Compound & Symmetry & Case & Theory & Remark & Result \\
\hline
LiScPtSi & F$\bar{4}$3m & T/K = 300 & ML-DFT-r2SCAN & - & κ$_{lat}$ without phonon-isotope scattering 6.6 W/m-K \\
BaMg3TiN4 & Cm & Al on N's site & ML-r²SCAN with HSE06 band edges & further charges may be stable & transition level ε(+/0) measured from the VBM 1.83 eV \\
Ga$_2$AsSb(001)/Ti$_3$AlC$_2$ interface & - & - & ML-DFT-r2SCAN & - & interfacial energy γ -0.70 J m-2 \\
CdS(10$\bar{1}$0)/Cr$_3$Ga interface & - & - & ML-DFT-r2SCAN & - & interfacial energy γ 1.41 J m-2 \\
YCuAs$_2$O$_6$ & P2$_1$ & - & ML-DFT-HSE06 & - & predicted bandgap energy 3.54 eV \\
MoP(10$\bar{1}$1) [P$\bar{6}$m2]/TaIrTe$_4$(001) [Pmn2$_1$] & - & - & ML-r²SCAN+rVV10 & this method failed a lab check & ideal work of separation (W$_{sep}$) 1.14 J m-2 \\
BaLu$_2$O$_4$ & Cmcm & - & ML-PBE0 & - & electronic dielectric constant 3.81 \\
6H-SiC(000$\bar{1}$)/Pd$_2$As interface & - & - & ML-r²SCAN with HSE06 band edges & this method failed a lab check & n-SBH 0.89 eV \\
ZnIn$_2$Se$_2$S$_2$ & P1 & As substituting for Se (AsSe), under the most favorable growth conditions for the defect & ML-r²SCAN+rVV10 with HSE06 band edges & further charges may be stable & defect formation energy at mid-gap 1.13 eV \\
ZrO$_2$/Ti$_3$W interface & - & - & ML-DFT-r2SCAN & a learned potential made the glass; this method failed a lab check & effective work function of the metal on the dielectric 3.76 eV \\
BaYAgSe$_3$ & Cmcm & neutral Se vacancy defect (VSe), Se-rich chemical potentials & ML-DFT-HSE06 & - & E$_f$ 2.87 eV \\
NaCl(100) [Fm$\bar{3}$m] on SrMg$_2$N$_2$(10$\bar{1}$1) [P$\bar{3}$m1] & - & - & ML-r²SCAN+rVV10 with HSE06 band edges & - & valence band offset of NaCl with respect to SrMg$_2$N$_2$ -4.01 eV \\
LuYO$_2$S & P3m1 & - & ML-DFT-r2SCAN & - & ε(0) 13.4 \\
Pb$_2$HgO$_2$BrCl & Cm & - & ML-r²SCANh & - & ε(0) 24.1 \\
Lu2(CN2)3 & C2 & - & ML-DFT-r2SCAN & - & m$_e$* 1.29 mₑ \\
Sc$_4$C$_3$Re$_2$ (10$\bar{1}$2) & P$\bar{3}$m1 & - & ML-DFT-r2SCAN & - & workfunction 3.41 eV \\